Machine-learning estimates, not calculations

[ML-estimated r²SCAN] Si (space group Fd-3m), migration of the Cd_Si–V_Si pair, diamond-cubic, q=0: migration barrier = 1.92 eV
[ML-predicted HSE] monoclinic HfO2, (La_Hf + N_i) complex: binding energy of the complex (positive if bound) for neutral defects = 2.55 eV